According to ML-DFT-r2SCAN, tetragonal Mg2PbBaF8 (I-4m2) has a mh of 3.3 m0.
According to ML-DFT-r2SCAN, amorphous Ti75Sr18Ta7 oxide (remark: a learned potential made the glass) has a static dielectric constant of 25.6.